Machine-learning estimates, not calculations

ML-r2SCAN+rVV10 predicts that a cubic Bi2Ir2O7 (111)/cubic Rb2PtCl6 (111) junction (remark: this method failed a lab check: work of separation) has a work of separation W_sep of 0.87 J m⁻². ML-r2SCAN+rVV10 predicts that a cubic Ni3Si (100)/cubic MgO (100) junction (remark: this method failed a lab check: work of separation) has a work of separation W_sep of 1.1 J m⁻². ML-r2SCAN+rVV10 gives a cubic K3OI (100)/cubic PbTe (100) junction a work of separation W_sep of 0.81 J m⁻². ML-r2SCAN+rVV10 predicts that a TiO2 (110) (P42/mnm)/trigonal BaZnO2 (10-10) junction has a work of separation W_sep of 2.02 J m⁻². ML-r2SCAN+rVV10 gives Zr (0001) in contact with TiSi2 (010) (C54 type) (remark: this method has passed no lab check, and failed one on pairs that react) a work of separation W_sep of 3.74 J m⁻². ML-r2SCAN+rVV10 predicts that a cubic Ge (111)/cubic ZnSe (110) junction has a work of separation W_sep of 0.86 J m⁻². ML-r2SCAN+rVV10 predicts that a cubic Cu (110)/cubic YAg (100) junction has a work of separation W_sep of 3.49 J m⁻². ML-r2SCAN+rVV10 predicts that a cubic ThN (111)/cubic SrS (100) junction (remark: this method failed a lab check: work of separation) has a work of separation W_sep of 0.7 J m⁻². ML-r2SCAN+rVV10 gives a cubic SiC2N4 (100)/tetragonal OsAl2 (001) junction a work of separation W_sep of 1.25 J m⁻². ML-r2SCAN+rVV10 gives a cubic PbSe (110)/tetragonal CdZnTe2 (100) [zincblende (110)] junction a work of separation W_sep of 0.74 J m⁻². ML-r2SCAN+rVV10 gives a rhombohedral B (11-20)/orthorhombic Sr2SnS4 (010) junction a work of separation W_sep of 1.48 J m⁻². ML-r2SCAN+rVV10 gives a monoclinic TaSb2 (10-1)/monoclinic Pt3Si (11-1) junction a work of separation W_sep of 2 J m⁻².